Estimates from a network trained on simulations.

Calculations on a (1 1 0)-oriented surface of Cu2WO4 (copper tungsten oxide) [Fddd, no. 70] (from the bulk band edges) with ML-DFT-r2SCAN yield an ionization potential of 5.70 eV.

With ML-DFT-r2SCAN, we obtain for the Nb5Te4/Ga2AsP(001) contact an interface energy of 0.61 J/m².

With ML-r2SCAN+rVV10, we obtain for hexagonal MoSe2(0001) covered by orthorhombic Ag3PSe4(110) (remark: this method failed a lab check) a work of separation of 0.28 J/m².

With ML-DFT-r2SCAN, we obtain for Ni5Al3 intermetallic [Cmmm, no. 65] a plasma frequency of 4.07 eV.

With ML-DFT-r2SCAN, we obtain for amorphous Ge15Se46S39 (remark: a learned potential made the glass) a static dielectric constant of 6.38.

Calculations on BaHf6N9 [P-1] (temperature: 300) with ML-DFT-r2SCAN yield a mean lattice thermal conductivity with one isotope of each element at 300 K by the Boltzmann equation in r2SCAN of 4.3 W/(m K).

With an ML model of the study of adsorption in HSE06 (starting from r2SCAN's structures), we obtain for a (0 0 1)-oriented surface of Sc2In3GaN6 (scandium indium gallium nitride) [C2/m, no. 12] an adsorption energy of H by HSE06 of -0.72 eV.

Calculations on the 1L-WS2–amorphous Al0.7Ta0.3O1.8 interface with ML-r2SCAN with hybrid band edges (remark: a learned potential made the glass; this method failed a lab check) yield an electron barrier of 1.43 eV.

Calculations on 1L-GeSe/Pt3Sn(111) with ML-r2SCAN+rVV10 with HSE06 band edges (remark: this method failed a lab check) yield an electron barrier of 1.09 eV.

With ML-r2SCAN+rVV10, we obtain for amorphous Al95Fe5 oxynitride with 80% N (remark: a learned potential made the glass) a formation energy of -1.65 eV/atom.

Calculations on CuMoC2 (copper molybdenum carbide) [P6_3/mmc, no. 194] with ML-DFT-r2SCAN yield a formation energy of 0.24 eV/atom.

Calculations on K4SiS4 [Cc] with ML-HSEsol yield a static dielectric constant of 7.0.

With ML-HSE06 + spin-orbit coupling, we obtain for the GaAs/In0.1875Al0.8125As0.5P0.5 interface on a (001) InAs substrate (remark: this method failed a lab check) an electron barrier from the first layer into the second of 0.48 eV.

With ML-HSE06 + spin-orbit coupling, we obtain for In0.25Ga0.75As/GaAs0.125P0.875 on In0.625Ga0.375As(001) (remark: this method failed a lab check) a hole barrier from the first layer into the second of 0.08 eV.

With ML-DFT-r2SCAN, we obtain for amorphous Ta38Si33Y29 oxynitride with 20% N (remark: a learned potential made the glass) a predicted gap with tail states of 3.07 eV.

Calculations on LaNi4Sb2 (lanthanum nickel antimonide) [P4_2/mnm, no. 136] with ML-DFT-r2SCAN yield a shear modulus of 47.1 GPa.

Calculations on amorphous Si30.1Ta5.3O46.5N18.1 with an ML model of a learned potential yield a density of 3.37 g/cm³.

With ML-r2SCAN+rVV10, we obtain for Ca3Cs2O (calcium cesium oxide) [Cmcm, no. 63] a plasma frequency of 1.98 eV.

With ML-DFT-r2SCAN, we obtain for a (0 0 1)-oriented surface of CoInAlO4 (cobalt indium aluminum oxide) [P2/m, no. 10] an ionization potential of 5.11 eV.

With ML-DFT-r2SCAN, we obtain for a (10-10)-oriented surface of IrPdSn2 intermetallic [P-3m1, no. 164] a surface energy of 1.18 J/m2.

Calculations on Te on P's site in CdP2 [I4122] with ML-DFT-HSE06 (remark: further charges may be stable) yield a transition level above valence band (+1/0) of 1.39 eV.

Calculations on a (3 1 1)-oriented surface of Y2InGe2 (yttrium indium germanide) [P4/mbm, no. 127] with ML-DFT-r2SCAN yield a surface energy of 0.87 J/m2.

Calculations on the interchange of one Fe atom and one N atom in FeN (iron nitride) [F-43m, no. 216] (charge: 0) with ML-DFT-r2SCAN yield an energy to exchange two nearby atoms of 7.78 eV.

Calculations on Ba7In6CoS2O23 [Cc, no. 9] with ML-r2SCAN+U yield a bulk modulus of 107 GPa.